Predictions of a model fitted to DFT for known or invented materials (not calculations)

SrBe<sub>2</sub>N<sub>2</sub> (I4/mcm, #140) | ML-r2SCAN meta-GGA | m<sub>e</sub>*[001]: 0.43 mₑ
CaK<sub>6</sub>F<sub>8</sub> (Pmc2<sub>1</sub>, #26) | ML-r2SCAN shifted to the HSE06 gap | index of refraction at 589 nm: 1.39
Cs<sub>3</sub>TmLa<sub>2</sub>O<sub>6</sub> (P-3m1, #164) | ML-r2SCAN shifted to the HSE06 gap | V-number: 33.2
Ag7InAs2 (I4/mmm) | ML-r2SCAN meta-GGA | ρ × λ (best axis): 14.9 ×10⁻¹⁶ Ω m²
Fe<sub>3</sub>Pd<sub>4</sub> (Fmm2, #42) | ML-r2SCAN meta-GGA | ρλ product along the least favorable axis: 14.4 ×10⁻¹⁶ Ω m²
Cu5HgP (P4/mmm) | ML-r2SCAN meta-GGA | average interband ε₂ between 800 and 2500 nm: 26.0
hexagonal CdSe(10-10) on a tetragonal HfO<sub>2</sub>(101) substrate | ML-r2SCAN+rVV10 | interfacial dipole: 0.18 eV
MnGa17Al18P36 (Pm) | ML-r2SCANh | saturation magnetization: 0.034 T
SrBi<sub>2</sub>Se<sub>4</sub> (R-3m, #166) | ML-r2SCAN+rVV10 | phonon free energy F<sub>ph</sub>(298 K): -57 meV/atom
Zn<sub>2</sub>AsAt (I-42d, #122) | ML-r2SCAN+rVV10 | single-crystal elastic constant C66: 23.1 GPa
Ti<sub>2</sub>MnRh<sub>3</sub> (P-3m1, #164) | ML-r2SCAN meta-GGA | transport spin polarization P<sub>t</sub>: -5 %
PCl<sub>5</sub> (Pbcm, #57) | ML-r2SCAN+rVV10 | arithmetic mean of the phonon frequencies: 228 cm-1